Estimated by a model fitted to DFT

Q: What does estimated r²SCAN+rVV10 give for I41/amd Sn(101) on R-3m Sb(01-15)?
A: The work of separation is 0.8 J/m².

Task: estimate the estimated r²SCAN+rVV10 result for cubic C(100) on top of hexagonal InN(10-10).
Answer: work of separation 2.9 J/m²